Surrogate-model predictions

We ran estimated HSE06 on an extra K atom between lattice sites and a single Cr interstitial on neighbouring sites in zinc-blende SiGe (F-43m) (an ordered alloy) and found that its pair binding energy (Cr_i(0) + K_i(+1) → Cr_i–K_i(+1)) is 0.34 eV. When the Ag_C-O_Si pair in 4H-SiC is calculated with surrogate HSE06, the complex binding energy, Ag_C(0) + O_Si(+1) → Ag_C–O_Si(+1) is 3.6 eV. When the B_Ca-H_i complex in fluorite CaF2 is calculated with surrogate HSE06, the reaction energy gain for B_Ca(+1) + H_i(-1) → B_Ca–H_i(0) is 3.29 eV. We ran ML-HSE06 on the Mg_Al-Sb_Al pair in rhombohedral LaAlO3 and found that its binding energy in the neutral charge state is 3.57 eV. We ran ML-estimated HSE06 on the Si_N substitutional defect and K substituting for Si side by side in beta-Si3N4 and found that its energy lowering upon pairing, K_Si(+1) + Si_N(+2) → K_Si–Si_N(+3) is 6.33 eV. We ran ML-HSE06 on the F_O-La_Hf complex in polar orthorhombic HfO2 and found that its pair binding energy at total charge 0 is 0.44 eV. We ran estimated HSE06 on substitutional Al on the B site and the Ti_B substitutional defect on neighbouring sites in h-BN (P63/mmc) and found that its binding energy when E_F lies at the valence band's top is 0.29 eV. We ran ML-estimated HSE06 on Ba in place of one Zr atom paired with substitutional C on the O sublattice in monoclinic ZrO2 and found that its reaction energy gain for Ba_Zr(-2) + C_O(+4) → Ba_Zr–C_O(+2) is 3.06 eV. We ran ML-predicted HSE06 on an interstitial Fe atom with an interstitial Ni atom as its nearest neighbour in diamond cubic Si and found that its pair binding energy (Fe_i(0) + Ni_i(0) → Fe_i–Ni_i(0)) is 0.18 eV. We ran ML-predicted HSE06 on an As atom occupying a N site paired with substitutional Sr on the Ga sublattice in wurtzite GaN and found that its binding energy (positive if they attract) (between neutral defects) is 0.32 eV. We ran ML-HSE06 on a nearest-neighbor pair of strontium at a boron site and an oxygen atom occupying an arsenic site in zinc-blende BAs and found that its E_B (neutral) is 2.83 eV. We ran estimated HSE06 on Mn on La's site next to Sr on La's site in hexagonal La2O3 (P-3m1) and found that its binding energy of the pair in charge state -4 is -0.23 eV. We ran estimated HSE06 on the As_Zr substitutional defect and one N atom in place of a host O atom on neighbouring sites in Hf0.5Zr0.5O2 in hafnia's polar orthorhombic form, with Hf and Zr in alternate (001) planes and found that its binding energy of the pair in charge state 0 is 1.1 eV. When the nearest-neighbour configuration of Ga substituting for As and Cr at an interstitial site in zinc-blende GaAs (F-43m) is calculated with ML-HSE06, the energy gain upon Ga_As(-2) + Cr_i(+1) → Ga_As–Cr_i(-1) is 1.21 eV. When As occupying one O site as a nearest neighbour of an interstitial O atom in α-quartz SiO2 is calculated with surrogate HSE06, the neutral-state association energy is 3.85 eV. We ran ML-predicted HSE06 on the first-neighbour pair formed by the Mo vacancy and Na on the Mo sublattice in 2H-MoS2 and found that its binding energy (positive if they attract) (Fermi level at the conduction band's bottom) is 0.2 eV. We ran ML-HSE06 on germanium at a cadmium site paired with molybdenum on the cadmium site in zinc-blende CdTe and found that its binding energy (positive if they attract) (Ge_Cd(+2) + Mo_Cd(0) → Ge_Cd–Mo_Cd(+2)) is 0.1 eV. We ran surrogate HSE06 on a vacant P site adjacent to Y on the In sublattice in zinc-blende InP (F-43m) and found that its binding energy with the Fermi level at the conduction band's bottom is 0.31 eV. When the Fe_Ga-Te_P complex in zinc-blende GaP is calculated with ML-predicted HSE06, the binding energy in the neutral charge state is 2.1 eV. When a nearest-neighbor pair of Li on the Zn site and Be on the Ga site in crystalline InGaZnO4, with Ga and Zn ordered in rows is calculated with surrogate HSE06, the energy lowering upon pairing, Be_Ga(+1) + Li_Zn(0) → Be_Ga–Li_Zn(+1) is 0.55 eV. When Al on Ge's site next to Au on Ge's site in germanium is calculated with estimated HSE06, the energy released by the reaction Al_Ge(-1) + Au_Ge(-1) → Al_Ge–Au_Ge(-2) is 0.22 eV. We ran surrogate HSE06 on a nearest-neighbor pair of S on the O site and a F atom occupying an O site in bixbyite In2O3 and found that its binding energy (positive if they attract) (F_O(+1) + S_O(+6) → F_O–S_O(+7)) is -1.48 eV. We ran ML-predicted HSE06 on substitutional Fe on the Sn sublattice paired with an I atom occupying an O site in rutile SnO2 (P42/mnm) and found that its energy gain upon Fe_Sn(+1) + I_O(+1) → Fe_Sn–I_O(+2) is 0.23 eV. We ran estimated HSE06 on F substituting for O next to Te at a site normally held by O in HfSiO4 (I41/amd) and found that its binding energy (positive if they attract) (F_O(+1) + Te_O(+3) → F_O–Te_O(+4)) is -0.55 eV. When Sn in place of one Ge atom beside Nb at a Ge site in rutile GeO2 (P42/mnm) is calculated with estimated HSE06, the binding energy with the Fermi level at the conduction band's bottom is 0.04 eV. We ran ML-HSE06 on interstitial H next to interstitial N in MgO (Fm-3m) and found that its complex binding energy, H_i(+1) + N_i(+1) → H_i–N_i(+2) is 0.19 eV. When a nearest-neighbor pair of interstitial hydrogen and germanium substituting for aluminum in θ-Al2O3 (C2/m) is calculated with estimated HSE06, the binding energy of the pair in charge state 0 is 1.23 eV. We ran ML-HSE06 on substitutional Te on the O site adjacent to an interstitial Li atom in wurtzite ZnO and found that its E_B (neutral) is 0.27 eV. We ran ML-predicted HSE06 on an extra, interstitial Cr atom beside Ta at a Be site in wurtzite BeO and found that its binding energy (positive if they attract) (Ta_Be(+1) + Cr_i(0) → Ta_Be–Cr_i(+1)) is 1.63 eV. When a complex of K replacing a Ga atom and a Ni_i interstitial in β-Ga2O3 is calculated with ML-estimated HSE06, the complex binding energy, K_Ga(0) + Ni_i(+2) → K_Ga–Ni_i(+2) is 0.77 eV. We ran estimated HSE06 on the B_Y-Sn_Y complex in bixbyite Y2O3 and found that its fixed-charge binding energy for B_Y(-2) + Sn_Y(-1) → B_Y–Sn_Y(-3) is 0.59 eV. We ran surrogate HSE06 on the Te_O-Na_i complex in litharge-type SnO and found that its E_B (neutral) is 0.19 eV.